Predictions of a model fitted to DFT for real and hypothetical materials (not calculations):

With ML-HSE06, we obtain for ordered Sr₂Zr₀.₅Ti₀.₅MoO₆ (space group I4/mmm) a predicted band gap of 0.8 eV. With ML-HSE06, we obtain for Mn₃Si₂GeTe₄S₈ (space group I4̄2d) a predicted band gap of 1.4 eV. With ML-HSE06, we obtain for Ti5Mn4 (space group P-3m1) a predicted band gap of 0.0 eV. With ML-HSE06, we obtain for In₃Ti₃O₈Se₂ (space group P2₁/m) a predicted band gap of 0.3 eV. With ML-HSE06, we obtain for TlGa₂TiSbO₈ (space group P1̄) a predicted band gap of 4.3 eV. With ML-HSE06, we obtain for Lu2V2CuAgO10 (space group Pca21) a predicted band gap of 1.6 eV. With ML-HSE06, we obtain for K₂CaCoF₆ (space group P2₁) a predicted band gap of 5.2 eV. Calculations on ZrNbSe₄ (space group P2/m) with ML-HSE06 yield a predicted band gap of 0.0 eV. With ML-HSE06, we obtain for Rb₂KH₃ (space group Immm) a predicted band gap of 4.0 eV. With ML-HSE06, we obtain for TaVB₄ (space group Immm) a predicted band gap of 0.0 eV. Calculations on CaSnTe₂ (space group R3̄m) with ML-HSE06 yield a predicted band gap of 1.5 eV. Calculations on BeHfAs₂ (space group I4̄2d) with ML-HSE06+D3 yield a predicted band gap of 1.2 eV. With ML-HSE06, we obtain for Fr₂VSeS₂ (space group C2/m) a predicted band gap of 2.2 eV. Calculations on TbPtF (space group P2₁3) with ML-HSE06 (remark: 4f levels left out) yield a predicted band gap of 1.1 eV. Calculations on ZnBr2·3H2O (space group P-1) with ML-HSE06 yield a predicted band gap of 5.2 eV. Calculations on KF₂ (space group Fmm2) with ML-HSE06+D3 yield a predicted band gap of 4.4 eV. With ML-HSE06, we obtain for Ir₁₅Si₈O₃₆ (space group P1̄) a predicted band gap of 0.8 eV. With ML-GW (G0W0 from r2SCAN), we obtain for K₂RuONI₅ (space group Pnma) a predicted band gap of 2.9 eV. With ML-G0W0 with spin-orbit coupling, we obtain for SrZr(AsO₃)₂ (space group R3̄) a predicted band gap of 6.0 eV. With ML-PBE0, we obtain for Li₇TlAg₈Te₈ (space group Pnma) a predicted band gap of 1.9 eV. With ML-HSE06, we obtain for Li₂CaMg₂Si₂ (space group R3̄m) a predicted band gap of 0.2 eV. Calculations on AuSnPSe3 (space group P-1) with ML-HSE06 yield a predicted band gap of 1.2 eV. Calculations on Bi₂ZrSnS₆ (space group Cm) with ML-HSE06 yield a predicted band gap of 1.3 eV. Calculations on BeZn₄Se₅ (space group I4̄) with ML-DD-r2SCANH with spin-orbit coupling yield a predicted band gap of 3.2 eV. Calculations on SnNb(PO₄)₃ (space group R3c) with ML-HSE06 yield a predicted band gap of 4.8 eV. With ML-GW (G0W0 from r2SCAN), we obtain for LaYMgO4 (space group P-3m1) a predicted band gap of 5.6 eV. With ML-HSE06, we obtain for RaBe(AsO₄)F (space group P1) a predicted band gap of 6.4 eV. With ML-HSE06, we obtain for ordered In₀.₅Al₀.₅SiO₃ (space group I4₁/a) a predicted band gap of 4.6 eV. With ML-HSE06, we obtain for Ni₈Hg₃MnGe₄O₁₆ (space group Imm2) a predicted band gap of 1.0 eV. With ML-HSE06, we obtain for Sc₃HfN₄ (space group C2/m) a predicted band gap of 0.0 eV. Calculations on YBiS₃ (space group P2₁/m) with ML-HSE06 yield a predicted band gap of 2.2 eV. With ML-HSE06, we obtain for Rb6VAs4 (space group P63mc) a predicted band gap of 0.0 eV.